Rough figures, taken from calculations and perturbed at random

formula & space group & case & method & remark & transition level above valence band (-1/-2) [eV] \\
\hline
monoclinic ZrO2 & P21/c & Hf on Zr's site next to a vacancy of O & approximate HSE06 & at or just beyond a band edge in HSE06 & 5.09 \\